Machine-learning estimates, not calculations

Formula & Space group & Case & Theory & Remark & Result \\
\hline
diamond-cubic Ge & Fd-3m & interstitial N next to interstitial O & ML-predicted HSE06 & shallow levels aren't counted & acceptor level (0/-1) above E$_{v}$ 0.62 eV \\
CuAu-I ordered In$_{0.5}$Ga$_{0.5}$As & - & complex formed by In-site Be and In-site Re, an ordered alloy & ML-HSE06 & - & E$_{bind}$ (Be$_\text{In}$′ + Re$_\text{In}^{••}$ ⇌ (Be$_\text{In}$–Re$_\text{In}$)$^{•}$, positive means attraction) 0.42 eV \\